These calculated values have been blurred a little, so none is exact.

With approximate r²SCAN, the minimum computed energy of the pair at 4.61 Å relative to the pair at its shortest separation (total charge +1) for Al on Ga's site next to F on O's site in InGaZnO4 (P2/m, an ordered alloy) is 0.11 eV.
Modelling a F–Nb defect pair (F(O)–Nb(Ti)) in rutile (titanium dioxide) (remark: sensitive to the host's soft mode) with approximate r²SCAN, one finds that the minimum computed energy of the pair at 4.57 Å relative to the pair at its shortest separation (total charge +2) is about -0.21 eV.
We report the approximate r²SCAN minimum computed energy of the pair at 4.35 Å relative to the pair at its shortest separation (total charge 0) for a F–Y defect pair (F(O)–Y(Hf)) in HfSiO4 (hafnium silicate) (No. 141) as about 0.7 eV.
For C on N's site next to In on Ga's site in wurtzite GaN (P63mc), the minimum computed energy of the pair at 3.73 Å relative to the pair at its shortest separation (total charge -1) at the approximate r²SCAN level of theory is 0.0 eV.
At the approximate r²SCAN level, the minimum computed energy of the pair at 4.61 Å relative to the pair at its shortest separation (total charge -1) for Li on Zn's site next to Mg on Zn's site in InGaZnO4 (P2/m, an ordered alloy) is 0.02 eV.
Next is a N–S defect pair (N(C)–S(C)) in 4H-silicon carbide, where approximate r²SCAN puts the minimum computed energy of the pair at 4.35 Å relative to the pair at its shortest separation (total charge +3) at -0.43 eV.
The approximate r²SCAN minimum computed energy of the pair at 3.64 Å relative to the pair at its shortest separation (total charge 0) for a N–Zr defect pair (N(O)–Zr(Ga)) in β-gallium oxide is about 0.0 eV.
Note on In on Ga's site next to P on N's site in wurtzite GaN (P63mc): minimum computed energy of the pair at 3.74 Å relative to the pair at its shortest separation (total charge 0) with approximate r²SCAN is about -0.1 eV.
